A machine-learned model estimated all of the following values to approximate the stated functional; they are not calculations or measurements. Some random noise has been added.

Q: What is the ML-predicted hybrid DFT (HSE06) Eb for neutral defects (positive = bound) for a pair made of a Li substitutional and vanadium at an interstitial site in diamond cubic Si? A: about 3.05 eV.
The short answer is that the ML-predicted hybrid DFT (HSE06) binding energy (positive if they attract) (between neutral defects) for the Be–Mo complex (Be_Si–Mo_i) in diamond cubic Si (Fd-3m) is 2.4 eV.
Question: For the Fe-Ru pair (Fe_Si–Ru_i) in zinc-blende SiGe (atomically ordered alloy), what is the pairing energy (neutral defects, positive = bound) in ML-predicted hybrid DFT (HSE06)? Answer: 1.9 eV.
The ML-predicted hybrid DFT (HSE06) prediction for the binding energy of the complex for neutral defects (energy cost of separating the pair) of Li on Si's site next to Mg on Si's site in diamond cubic Si (Fd-3m) is 2.5 eV.
At the ML-predicted hybrid DFT (HSE06) level, the trap binding energy (last interstitial only, all species neutral, positive if trapped) for an extra Fe atom between lattice sites held at a complex of one vacancy and one In on adjoining lattice sites in α-Ge is 2.5 eV.
Evaluating the binding energy (positive if they attract) (between neutral defects) for interstitial Li next to interstitial W in diamond-cubic Ge (Fd-3m) with ML-predicted hybrid DFT (HSE06) gives about 0.67 eV.
Note on a complex of substitutional calcium on the germanium site and vanadium at an interstitial site in zincblende GeSi (ordered mixed crystal): complex binding energy (energy cost of separating the pair) for neutral defects with ML-predicted hybrid DFT (HSE06) is 2.12 eV.
